compound	symmetry	method	remark	result
Zn2PtO4	P-62m, hexagonal	ML-r2SCAN	-	modulus of elasticity in shear 52 GPa
Sc14Mn7V2H43	Fm-3m, cubic	ML-r2SCAN	-	predicted energy gap 0.00 eV
NdHf2Fe8Ni10	R-3m, rhombohedral	ML-r2SCAN	4f levels left out	predicted energy gap 0.00 eV
SrV2O2F8	C2/m	ML-HSE06	-	ε∞ 2.40